{"compound": "glassy AlYSiOxNy (Al:Y:Si = 78:16:6, O:N = 50:50)", "method": "ML-r2SCAN+rVV10", "remark": "a learned potential made the glass", "Young's modulus [GPa]": 173}
{"compound": "glassy Sr0.47Nb0.4Y0.09Al0.04O1.665", "method": "ML-r2SCAN+rVV10", "remark": "a learned potential made the glass", "Young's modulus [GPa]": 64}